Si$_{3}$Ge/a-CaO interface by ML-r²SCAN with hybrid band edges (remark: a learned potential made the glass; this method failed a lab check) -> band offset CBM(CaO) − CBM(Si$_{3}$Ge) 1.3 eV
GaAs/a-Zr$_{0.7}$Hf$_{0.3}$O$_{2}$ interface by ML-r²SCAN with hybrid band edges (remark: a learned potential made the glass; this method failed a lab check) -> band offset CBM(Zr$_{0.7}$Hf$_{0.3}$O$_{2}$) − CBM(GaAs) 1.6 eV
GaN/a-Hf$_{0.6}$Ac$_{0.4}$O$_{1.8}$ interface by ML-r²SCAN with hybrid band edges (remark: a learned potential made the glass; this method failed a lab check) -> band offset CBM(Hf$_{0.6}$Ac$_{0.4}$O$_{1.8}$) − CBM(GaN) 1.8 eV
GaN/a-La$_{0.8}$Hf$_{0.2}$O$_{1.6}$ interface by ML-r²SCAN with hybrid band edges (remark: a learned potential made the glass; this method failed a lab check) -> band offset CBM(La$_{0.8}$Hf$_{0.2}$O$_{1.6}$) − CBM(GaN) 1.8 eV
4H-SiC/a-Tm$_{0.6}$Ti$_{0.4}$O$_{1.7}$ interface by ML-r²SCAN with hybrid band edges (remark: a learned potential made the glass; this method failed a lab check; 4f levels left out) -> band offset CBM(Tm$_{0.6}$Ti$_{0.4}$O$_{1.7}$) − CBM(4H-SiC) -0.1 eV
SiGe/a-Al$_{0.8}$Ti$_{0.2}$O$_{0.64}$N$_{0.64}$ interface by ML-r²SCAN with hybrid band edges (remark: a learned potential made the glass; this method failed a lab check) -> band offset CBM(Al$_{0.8}$Ti$_{0.2}$O$_{0.64}$N$_{0.64}$) − CBM(SiGe) 1.0 eV
SiGe$_{3}$/a-Ta$_{0.8}$Nb$_{0.2}$O$_{1.52}$N$_{0.65}$ interface by ML-r²SCAN with hybrid band edges (remark: a learned potential made the glass; this method failed a lab check) -> band offset CBM(Ta$_{0.8}$Nb$_{0.2}$O$_{1.52}$N$_{0.65}$) − CBM(SiGe$_{3}$) 0.6 eV
Si/a-Si$_{0.7}$La$_{0.3}$O$_{1.85}$ interface by ML-r²SCAN with hybrid band edges (remark: a learned potential made the glass; this method failed a lab check) -> band offset CBM(Si$_{0.7}$La$_{0.3}$O$_{1.85}$) − CBM(Si) 2.5 eV
monolayer WS$_{2}$/a-La$_{0.8}$P$_{0.2}$O$_{1.7}$ interface by ML-r²SCAN with hybrid band edges (remark: a learned potential made the glass; this method failed a lab check) -> band offset CBM(La$_{0.8}$P$_{0.2}$O$_{1.7}$) − CBM(WS$_{2}$) 3.5 eV
4H-SiC/a-Al$_{0.5}$P$_{0.5}$O$_{1.45}$N$_{0.36}$ interface by ML-r²SCAN with hybrid band edges (remark: a learned potential made the glass; this method failed a lab check) -> band offset CBM(Al$_{0.5}$P$_{0.5}$O$_{1.45}$N$_{0.36}$) − CBM(4H-SiC) 2.5 eV
GaAs/a-Y$_{0.6}$Dy$_{0.4}$O$_{1.29}$N$_{0.14}$ interface by ML-r²SCAN with hybrid band edges (remark: a learned potential made the glass; this method failed a lab check; 4f levels left out) -> band offset CBM(Y$_{0.6}$Dy$_{0.4}$O$_{1.29}$N$_{0.14}$) − CBM(GaAs) 1.6 eV
GaN/a-Er$_{0.6}$Y$_{0.4}$O$_{1.5}$ interface by ML-r²SCAN with hybrid band edges (remark: a learned potential made the glass; this method failed a lab check; 4f levels left out) -> band offset CBM(Er$_{0.6}$Y$_{0.4}$O$_{1.5}$) − CBM(GaN) 1.3 eV
monolayer WS$_{2}$/a-Sc$_{0.8}$Pt$_{0.2}$O$_{1.6}$ interface by ML-r²SCAN with hybrid band edges (remark: a learned potential made the glass; this method failed a lab check) -> band offset CBM(Sc$_{0.8}$Pt$_{0.2}$O$_{1.6}$) − CBM(WS$_{2}$) 1.8 eV
amorphous Tb0.8Sr0.2O1.4 on Si by ML-r²SCAN with hybrid band edges (remark: a learned potential made the glass; this method failed a lab check; 4f levels left out) -> band offset CBM(Tb$_{0.8}$Sr$_{0.2}$O$_{1.4}$) − CBM(Si) 1.4 eV
amorphous Al0.9Ga0.1O1.5 on InGaAs2 by ML-r²SCAN with hybrid band edges (remark: a learned potential made the glass; this method failed a lab check) -> band offset CBM(Al$_{0.9}$Ga$_{0.1}$O$_{1.5}$) − CBM(InGaAs$_{2}$) 2.7 eV
amorphous La0.8Lu0.2O1.5 on monolayer MoSe2 by ML-r²SCAN with hybrid band edges (remark: a learned potential made the glass; this method failed a lab check) -> band offset CBM(La$_{0.8}$Lu$_{0.2}$O$_{1.5}$) − CBM(MoSe$_{2}$) 3.4 eV
InAs/a-Ga$_{0.9}$Mg$_{0.1}$O$_{1.45}$ interface by ML-r²SCAN with hybrid band edges (remark: a learned potential made the glass; this method failed a lab check) -> band offset CBM(Ga$_{0.9}$Mg$_{0.1}$O$_{1.45}$) − CBM(InAs) 1.4 eV
monolayer MoTe$_{2}$/a-Al$_{0.7}$Mg$_{0.3}$O$_{1.35}$ interface by ML-r²SCAN with hybrid band edges (remark: a learned potential made the glass; this method failed a lab check) -> band offset CBM(Al$_{0.7}$Mg$_{0.3}$O$_{1.35}$) − CBM(MoTe$_{2}$) 2.0 eV
GaN/a-Mg$_{0.6}$Pu$_{0.4}$O$_{1.4}$ interface by ML-r²SCAN with hybrid band edges (remark: a learned potential made the glass; this method failed a lab check) -> band offset CBM(Mg$_{0.6}$Pu$_{0.4}$O$_{1.4}$) − CBM(GaN) 1.1 eV
Ge/a-Zr$_{0.8}$Ba$_{0.2}$O$_{1.8}$ interface by ML-r²SCAN with hybrid band edges (remark: a learned potential made the glass; this method failed a lab check) -> band offset CBM(Zr$_{0.8}$Ba$_{0.2}$O$_{1.8}$) − CBM(Ge) 2.4 eV
monolayer WSe$_{2}$/a-Ga$_{0.8}$Ba$_{0.2}$O$_{1.4}$ interface by ML-r²SCAN with hybrid band edges (remark: a learned potential made the glass; this method failed a lab check) -> band offset CBM(Ga$_{0.8}$Ba$_{0.2}$O$_{1.4}$) − CBM(WSe$_{2}$) 0.6 eV
4H-SiC/a-Y$_{0.9}$Si$_{0.1}$O$_{1.29}$Ge$_{0.14}$ interface by ML-r²SCAN with hybrid band edges (remark: a learned potential made the glass; this method failed a lab check) -> band offset CBM(Y$_{0.9}$Si$_{0.1}$O$_{1.29}$Ge$_{0.14}$) − CBM(4H-SiC) 0.2 eV
GaAs/a-Ti$_{0.6}$Ga$_{0.4}$O$_{1.8}$ interface by ML-r²SCAN with hybrid band edges (remark: a learned potential made the glass; this method failed a lab check) -> band offset CBM(Ti$_{0.6}$Ga$_{0.4}$O$_{1.8}$) − CBM(GaAs) 0.9 eV
GaN/a-Dy$_{0.9}$P$_{0.1}$O$_{0.97}$N$_{0.42}$ interface by ML-r²SCAN with hybrid band edges (remark: a learned potential made the glass; this method failed a lab check; 4f levels left out) -> band offset CBM(Dy$_{0.9}$P$_{0.1}$O$_{0.97}$N$_{0.42}$) − CBM(GaN) 1.2 eV
GaN/a-B$_{0.6}$Ti$_{0.4}$O$_{1.46}$N$_{0.16}$ interface by ML-r²SCAN with hybrid band edges (remark: a learned potential made the glass; this method failed a lab check) -> band offset CBM(B$_{0.6}$Ti$_{0.4}$O$_{1.46}$N$_{0.16}$) − CBM(GaN) 1.5 eV
amorphous Sc0.7In0.3O1.5 on Si by ML-r²SCAN with hybrid band edges (remark: a learned potential made the glass; this method failed a lab check) -> band offset CBM(Sc$_{0.7}$In$_{0.3}$O$_{1.5}$) − CBM(Si) 0.6 eV
SiGe/a-BeTiO$_{3}$ interface by ML-r²SCAN with hybrid band edges (remark: a learned potential made the glass; this method failed a lab check) -> band offset CBM(BeTiO$_{3}$) − CBM(SiGe) 0.8 eV
4H-SiC/a-TbO$_{1.29}$N$_{0.14}$ interface by ML-r²SCAN with hybrid band edges (remark: a learned potential made the glass; this method failed a lab check; 4f levels left out) -> band offset CBM(Tb$_{1}$O$_{1.29}$N$_{0.14}$) − CBM(4H-SiC) -0.2 eV
monolayer MoTe$_{2}$/a-Zr$_{0.9}$Be$_{0.1}$O$_{1.9}$ interface by ML-r²SCAN with hybrid band edges (remark: a learned potential made the glass; this method failed a lab check) -> band offset CBM(Zr$_{0.9}$Be$_{0.1}$O$_{1.9}$) − CBM(MoTe$_{2}$) 1.4 eV
4H-SiC/a-Zr$_{0.7}$Sr$_{0.3}$O$_{1.24}$N$_{0.31}$ interface by ML-r²SCAN with hybrid band edges (remark: a learned potential made the glass; this method failed a lab check) -> band offset CBM(Zr$_{0.7}$Sr$_{0.3}$O$_{1.24}$N$_{0.31}$) − CBM(4H-SiC) 0.1 eV
Si/a-Lu$_{0.8}$Hf$_{0.2}$O$_{1.6}$ interface by ML-r²SCAN with hybrid band edges (remark: a learned potential made the glass; this method failed a lab check) -> band offset CBM(Lu$_{0.8}$Hf$_{0.2}$O$_{1.6}$) − CBM(Si) 1.7 eV
monolayer MoS$_{2}$/a-AlGaO$_{3}$ interface by ML-r²SCAN with hybrid band edges (remark: a learned potential made the glass; this method failed a lab check) -> band offset CBM(AlGaO$_{3}$) − CBM(MoS$_{2}$) 1.0 eV